Approximate values from a learned model for materials that may not exist (not simulated directly):

V$_\text{O}^{0}$ in tin(II) hydrogen phosphate in P2$_{1}$/c was studied in ML-r²SCAN, where its M$_{tot}$(with vacancy) − M$_{tot}$(pristine) equals -0.003 μ_B. A neutral H vacancy in Ti16H7N8F in Pmmm was studied in ML-r²SCAN, where its M$_{tot}$(with vacancy) − M$_{tot}$(pristine) equals 0.007 μ_B.